crystal	space group	system	functional	remark	result
ZnHfAsN	R3̄m	-	ML-r²SCAN	-	G-modulus 54 GPa
zircon (ZrSiO₄)	-	Al_Si center	ML-PBE0	further charges may be stable	(+/0) CTL above the VBM 0.36 eV
Pb₂Ca₂Ba₂O₉	Cc	-	ML-r²SCAN+U and HSE06	-	static dielectric constant ε0 16.9
CuCa₃NaCl₄F₆	C2	-	ML-r²SCAN	-	hole mass 7.3 m0
Pb₂Ce₃N₂	C2/m	(010) facet	ML-r²SCAN+rVV10	-	WF 3.36 eV
ML Bi₂Te₃/TiN(110) interface	-	-	ML-r²SCAN+rVV10	-	work of separation without relaxation 1.44 J/m^2
Be₂NaK₃H₈	P3̄m1	-	ML-r²SCAN	-	estimated Eg 5.19 eV
P63mc ZnS(10-10) [4H polytype] on I4/mmm Sr2TiO4(001)	-	-	ML-r²SCAN+rVV10 with HSE06 band edges	-	Ev(film) - Ev(substrate) 0.91 eV
SnFeNaO₄	P2₁/c	at 300 kelvin	ML-r²SCAN+U	-	lattice contribution to thermal conductivity in the isotopically pure limit 6.3 W/m-K
La₀.₇Ba₀.₃O₁.₃₅ deposited on 4H-SiC	-	-	ML-r²SCAN with hybrid band edges	a learned potential made the glass; this method failed a lab check	conduction-edge offset (insulator minus the semiconductor) -0.20 eV
K2NiCl3F	Immm	-	ML-HSE06	-	estimated Eg 4.51 eV
CaTh4N4	I4/m	-	ML-r²SCAN, from the Fermi surface	-	directionally averaged Drude plasma energy 3.59 eV
AlRh₄Ge₂B	P2₁	-	ML-r²SCAN	-	G-modulus 77 GPa
Au₃Tl₄Te₄	C2/m	-	ML-r²SCAN+rVV10	-	compression modulus 30.6 GPa
Au₂KRbTe₂	P3̄m1	-	ML-r²SCAN+rVV10	-	G-modulus 17.1 GPa
Li3Al3Sb2Se2Br2	P-4m2	-	ML-r²SCAN	-	ion-clamped dielectric constant (r²SCAN) 5.15